Learned estimates of DFT results (not simulated directly).

1. Ra4TeSe3 (Pmmm): ML-r²SCAN+rVV10 (remark: without LO-TO splitting) ω_max(Γ) 123 cm^-1
2. Pb8O3(Al2O5)(AlO3)2 (Aea2): ML-r2SCAN effective mass of electrons 0.67 m₀